Q: What does ML-r2SCAN+rVV10 give for amorphous As41Ge22Te37 (remark: a learned potential made the glass)?
A: The density is 5.2 g/cm³.

Task: estimate the ML-r2SCAN result for Hf–Si metallic glass (68 at.% Hf and 32 at.% Si) (remark: a learned potential made the glass).
Answer: density 11.7 g/cm³

Task: estimate the ML-r2SCAN result for Co–Fe–Zr–B metallic glass (62 at.% Co, 20 at.% Fe, 13 at.% Zr and 5 at.% B) (remark: a learned potential made the glass).
Answer: density 8.1 g/cm³

Q: What does ML-r2SCAN+rVV10 give for a-Si–As–Sb (32 at.% Si, 43 at.% As and 25 at.% Sb) (remark: a learned potential made the glass)?
A: The density is 4.6 g/cm³.

Q: What does ML-r2SCAN+rVV10 give for amorphous indium tin silicon hafnium oxide (Sn/(In+Sn+Si+Hf) = 0.38, Si/(In+Sn+Si+Hf) = 0.07, Hf/(In+Sn+Si+Hf) = 0.03) (remark: a learned potential made the glass)?
A: The density is 6.6 g/cm³.

Q: What does ML-r2SCAN give for Co–Ni–B metallic glass (80 at.% Co, 8 at.% Ni and 12 at.% B) (remark: a learned potential made the glass)?
A: The density is 8.6 g/cm³.

Q: What does ML-r2SCAN give for amorphous Fe47Co30P17Ti6 (remark: a learned potential made the glass)?
A: The density is 7.4 g/cm³.

Task: estimate the ML-r2SCAN+rVV10 result for amorphous gallium magnesium tin oxide (Mg/(Ga+Mg+Sn) = 0.33, Sn/(Ga+Mg+Sn) = 0.24) (remark: a learned potential made the glass).
Answer: density 5.1 g/cm³

Q: What does ML-r2SCAN+rVV10 give for amorphous Bi66Ti25Zr9 oxide (remark: a learned potential made the glass)?
A: The density is 7.5 g/cm³.

Task: estimate the ML-r2SCAN+rVV10 result for amorphous hafnium aluminum scandium oxide (Al/(Hf+Al+Sc) = 0.3, Sc/(Hf+Al+Sc) = 0.05) (remark: a learned potential made the glass).
Answer: density 7.8 g/cm³

Q: What does ML-r2SCAN+rVV10 give for amorphous calcium bismuth oxide (Bi/(Ca+Bi) = 0.16) (remark: a learned potential made the glass)?
A: The density is 4.2 g/cm³.

Q: What does ML-r2SCAN+rVV10 give for a-AlHfON (21.4 at.% Al, 19 at.% Hf, 38.8 at.% O and 20.9 at.% N) (remark: a learned potential made the glass)?
A: The density is 6.8 g/cm³.

Task: estimate the ML-r2SCAN result for Ca–Ti metallic glass (71 at.% Ca and 29 at.% Ti) (remark: a learned potential made the glass).
Answer: density 2.0 g/cm³

Task: estimate the ML-r2SCAN+rVV10 result for a-As–Sb–Te (3 at.% As, 18 at.% Sb and 79 at.% Te) (remark: a learned potential made the glass).
Answer: density 5.8 g/cm³

Q: What does ML-r2SCAN+rVV10 give for amorphous Al81La15Si4 oxide (remark: a learned potential made the glass)?
A: The density is 3.8 g/cm³.

Q: What does ML-r2SCAN+rVV10 give for amorphous indium strontium silicon oxide (Sr/(In+Sr+Si) = 0.32, Si/(In+Sr+Si) = 0.24) (remark: a learned potential made the glass)?
A: The density is 5.1 g/cm³.

Task: estimate the ML-r2SCAN+rVV10 result for amorphous silicon sodium barium phosphorus oxide (Na/(Si+Na+Ba+P) = 0.19, Ba/(Si+Na+Ba+P) = 0.09, P/(Si+Na+Ba+P) = 0.08) (remark: a learned potential made the glass).
Answer: density 2.7 g/cm³

Q: What does ML-r2SCAN+rVV10 give for amorphous hafnium tantalum germanium oxide (Ta/(Hf+Ta+Ge) = 0.14, Ge/(Hf+Ta+Ge) = 0.1) (remark: a learned potential made the glass)?
A: The density is 8.8 g/cm³.

Q: What does ML-r2SCAN+rVV10 give for amorphous zirconium niobium lanthanum oxide (Nb/(Zr+Nb+La) = 0.17, La/(Zr+Nb+La) = 0.1) (remark: a learned potential made the glass)?
A: The density is 5.5 g/cm³.

Q: What does ML-r2SCAN+rVV10 give for a-Sb–Se–S (55 at.% Sb, 23 at.% Se and 22 at.% S) (remark: a learned potential made the glass)?
A: The density is 5.1 g/cm³.

Task: estimate the ML-r2SCAN result for Fe–Ta–B metallic glass (64 at.% Fe, 19 at.% Ta and 17 at.% B) (remark: a learned potential made the glass).
Answer: density 10.1 g/cm³

Q: What does ML-r2SCAN+rVV10 give for amorphous zinc tin magnesium oxide (Sn/(Zn+Sn+Mg) = 0.42, Mg/(Zn+Sn+Mg) = 0.06) (remark: a learned potential made the glass)?
A: The density is 6.1 g/cm³.

Q: What does ML-r2SCAN+rVV10 give for a-AlSiON (21.8 at.% Al, 17.2 at.% Si, 48.8 at.% O and 12.2 at.% N) (remark: a learned potential made the glass)?
A: The density is 2.9 g/cm³.

Task: estimate the ML-r2SCAN+rVV10 result for amorphous zirconium aluminum indium oxide (Al/(Zr+Al+In) = 0.22, In/(Zr+Al+In) = 0.2) (remark: a learned potential made the glass).
Answer: density 5.3 g/cm³